# Approximate values from a learned model for materials that may not exist (not first-principles results)

zirconium(IV) oxide (ZrO$_2$) (Pca2$_1$), Nb replacing Zr by ML-HSE (remark: further charges may be stable) => charge-state transition level (0/−1) referenced to the VBM 4.3 eV
SrBe$_2$N$_2$ (I4/mcm), Ni replacing Be by ML-r²SCAN with HSE06 band edges (remark: further charges may be stable) => charge-state transition level (0/−1) referenced to the VBM 2.5 eV
Zn$_3$In$_2$Te$_6$ (R3), Te-on-Zn antisite defect by ML-r²SCAN+rVV10 with HSE06 band edges (remark: further charges may be stable) => charge-state transition level (0/−1) referenced to the VBM 1.2 eV
BeSiAsP (Cc), Sn replacing Si by ML-DD-RSH-CAM (remark: further charges may be stable) => charge-state transition level (0/−1) referenced to the VBM 2.1 eV